Neural-network predictions for real and hypothetical materials.

ML-r2SCAN+rVV10 and r2SCAN gives Ba2Ga6Fe4Ge2Se13 (No. 36) a largest shear thickness coupling k2 of 0.7 %.
ML-r2SCAN+rVV10 and r2SCAN predicts that ZnInTlSSe3 (No. 1) has a largest shear thickness coupling k2 of 3.8 %.
ML-r2SCAN+U and HSE06 gives Al2InNiIrO8 (No. 6) a largest shear thickness coupling k2 of 3.4 %.
ML-r2SCAN and HSE06 gives Na5CoF8 (I-4) a largest shear thickness coupling k2 of 3.9 %.
ML-r2SCAN gives lanthanum niobate (No. 36) a largest shear thickness coupling k2 of 23.5 %.
ML-r2SCAN gives Sr4Bi6O19 (I23) a largest shear thickness coupling k2 of 6.8 %.
ML-r2SCAN+rVV10 and r2SCAN predicts that Zn4In2Ge3Se9S4 (No. 5) has a largest shear thickness coupling k2 of 0.8 %.
ML-r2SCAN gives Li4La3Sn3O12Cl (No. 218) a largest shear thickness coupling k2 of 1.5 %.
ML-r2SCAN gives Li2MgGa4Te8 (No. 1) a largest shear thickness coupling k2 of 0.2 %.
ML-r2SCAN gives RhGeS (No. 29) a largest shear thickness coupling k2 of 0.3 %.
ML-r2SCAN+rVV10 and r2SCAN predicts that Ag2InAlTe2Se2 (C2) has a largest shear thickness coupling k2 of 2.9 %.
ML-r2SCAN+rVV10 and r2SCAN predicts that ZnInBiTeSe3 (P1) has a largest shear thickness coupling k2 of 7.5 %.
ML-r2SCAN predicts that HfTi2Ru4Sb4 (I-42m) has a largest shear thickness coupling k2 of 2.2 %.
ML-r2SCAN+rVV10 and r2SCAN gives ScBiSe3 (R3m) a largest shear thickness coupling k2 of 7.2 %.
ML-r2SCAN predicts that Y4Al4O11 (No. 1) has a largest shear thickness coupling k2 of 0.5 %.
ML-r2SCAN gives KCa(GeO3)F (No. 187) a largest shear thickness coupling k2 of 0.7 %.
ML-r2SCAN+rVV10 and r2SCAN predicts that AlV (No. 186) has a largest shear thickness coupling k2 of 1.4 %.
ML-r2SCAN+rVV10 and r2SCAN predicts that Cs3Ga4AgSe8 (P-4) has a largest shear thickness coupling k2 of 0.5 %.
ML-r2SCAN gives HfTi2Pd4Sb4 (No. 121) a largest shear thickness coupling k2 of 0.1 %.
ML-r2SCAN+U and HSE06 predicts that Rb5ZnNi3MoO10 (No. 1) has a largest shear thickness coupling k2 of 4.2 %.
ML-r2SCAN+rVV10 and r2SCAN gives Al5Si9AgS20 (P21) a largest shear thickness coupling k2 of 0.9 %.
ML-r2SCAN+rVV10 and r2SCAN predicts that NaAl5Se8 (No. 111) has a largest shear thickness coupling k2 of 1.9 %.
ML-r2SCAN+U and HSE06 gives SnNi(SeO3)2 (Cmc21) a largest shear thickness coupling k2 of 16.5 %.
ML-r2SCAN and HSE06 predicts that AgZn3(SnO3)4 (No. 5) has a largest shear thickness coupling k2 of 1.7 %.